At the ML-DFT (r2SCAN) level, crystalline Zr3TaN4 on amorphous HfO2 with 2 O/nm² between them (remark: a learned potential made the glass; this method failed a lab check) shows an effective work function of 3.9 eV.